# Machine-learning estimates for real and hypothetical materials (not first-principles results)

When interstitial tellurium in Ho2TeSe2 (No. 70) (under the most favorable growth conditions for the defect) is calculated with ML-r2SCAN with HSE06 band edges (remark: further charges may be stable), the energy of defect formation with the Fermi level at the gap centre is 1.77 eV.